Machine-learning estimates, not calculations

We ran surrogate HSE06 on a complex of nitrogen in place of one silicon atom and a silicon interstitial in diamond cubic Si (Fd-3m) and found that its pair binding energy at total charge +1 is 3.59 eV.

We ran estimated HSE06 on a complex of Sn at a site normally held by Si and Y at a site normally held by Si at nearest-neighbour separation in alpha-quartz SiO2 (P3221) and found that its binding energy associated with Sn_Si(0) + Y_Si(+1) → Sn_Si–Y_Si(+1) is 0.48 eV.

We ran ML-HSE06 on Sn occupying one Ga site adjacent to interstitial F in wurtzite GaN and found that its binding energy (positive if they attract) (Sn_Ga(+1) + F_i(-1) → Sn_Ga–F_i(0)) is 0.62 eV.

We ran surrogate HSE06 on W on Hf's site next to W on Hf's site in polar orthorhombic HfO2 and found that its pair binding energy (W_Hf(-4) + W_Hf(-4) → W_Hf–W_Hf(-8)) is -0.95 eV.

We ran ML-predicted HSE06 on an interstitial N atom immediately neighbouring Nb on the Zr sublattice in monoclinic ZrO2 (P21/c) and found that its complex binding energy, Nb_Zr(-1) + N_i(-2) → Nb_Zr–N_i(-3) is -0.15 eV.

When the C_Si-F_Si complex in zinc-blende SiGe (F-43m) (an ordered alloy) is calculated with ML-HSE06, the binding energy when E_F lies at mid-gap is 0.47 eV.

When a defect pair of a vanadium interstitial defect and Mn at the Al position in corundum (aluminum oxide) is calculated with ML-estimated HSE, the binding energy of the complex (positive if bound) for neutral defects is 4.21 eV.

We ran ML-estimated HSE06 on the Pd_Si substitutional defect next to one Cl atom in place of a host Si atom in 4H-SiC (P63mc) and found that its energy released by the reaction Cl_Si(0) + Pd_Si(-2) → Cl_Si–Pd_Si(-2) is 0.86 eV.

We ran ML-predicted HSE06 on La on the Al sublattice immediately neighbouring the C-on-N substitution in wurtzite AlN (P63mc) and found that its binding energy with pair and constituents neutral is 0.79 eV.

When a complex of a single C atom replacing As and one Mg atom in place of a host Ga atom at nearest-neighbour separation in zinc-blende GaAs (F-43m) is calculated with ML-estimated HSE06, the binding energy, neutral complex from neutral partners is -0.15 eV.

We ran ML-predicted HSE06 on As substituting for Zr with a vacancy on the Hf sublattice as its nearest neighbour in HfZrO4 (Pc) (an ordered alloy) and found that its fixed-charge binding energy (q = -3) is 1.35 eV.

We ran estimated HSE06 on one O atom in an interstitial position directly beside substitutional Al on the B site in hexagonal BN and found that its binding energy associated with Al_B(0) + O_i(+1) → Al_B–O_i(+1) is 1.06 eV.

When a complex of Ba substituting for Y and Se substituting for O at nearest-neighbour separation in cubic Y2O3 (Ia-3) is calculated with ML-HSE06, the neutral binding energy is 1.33 eV.

When a pair made of arsenic at the indium position and interstitial vanadium in InP is calculated with ML-estimated hybrid DFT (HSE06), the association energy for E<sub>F</sub> at the CBM (energy released on pairing) is 1.09 eV.

When substitutional Fe on the B site paired with the In_B substitutional defect at nearest-neighbour distance in cubic BAs is calculated with ML-estimated HSE06, the charge-conserving binding energy for Fe_B(-1) + In_B(0) → Fe_B–In_B(-1) is 0.03 eV.

When carbon in place of one oxygen atom paired with germanium in place of one gallium atom in beta-Ga2O3 (C2/m) is calculated with ML-predicted HSE06, the pair binding energy (C_O(0) + Ge_Ga(+1) → C_O–Ge_Ga(+1)) is 0.35 eV.

When Sr in place of one Zn atom beside Si at a Zn site in wurtzite ZnO is calculated with ML-predicted HSE06, the binding energy (positive if they attract) (Si_Zn(+2) + Sr_Zn(0) → Si_Zn–Sr_Zn(+2)) is 0.16 eV.

We ran surrogate HSE06 on the 1NN complex of one F atom in place of a host O atom with substitutional B on the In site in crystalline InGaZnO4, with Ga and Zn ordered in rows and found that its binding energy evaluated at the conduction band's bottom is 0.62 eV.

When B on C's site next to Sc on C's site in cubic diamond (C) is calculated with estimated HSE06, the energy gain upon B_C(-1) + Sc_C(0) → B_C–Sc_C(-1) is 0.18 eV.

We ran ML-estimated HSE06 on a nearest-neighbor pair of a Cr_i interstitial and substitutional yttrium on the zirconium sublattice in ZrSiO4 (I41/amd) and found that its binding energy (Fermi level at mid-gap) is 0.9 eV.

When Be at a site normally held by Mg with N on the O sublattice as its nearest neighbour in rock-salt MgO is calculated with ML-HSE06, the stabilization energy of the pair in Be_Mg(0) + N_O(+3) → Be_Mg–N_O(+3) is 2.83 eV.

When a complex of Br replacing an O atom and Ti replacing an In atom in bixbyite In2O3 is calculated with ML-estimated HSE06, the binding energy (positive if they attract) (Br_O(+3) + Ti_In(+1) → Br_O–Ti_In(+4)) is -0.59 eV.

We ran estimated HSE06 on a complex of Hf at a Si site and a P atom occupying a Si site in β-Si3N4 and found that its binding energy (positive if they attract) (between neutral defects) is 0.95 eV.